These calculated values have been blurred a little, so none is exact

{"compound": "ferroelectric orthorhombic hafnia", "system": "missing O atom", "method": "approximate HSE06", "ε(−/2−) − Ev [eV]": 5.85}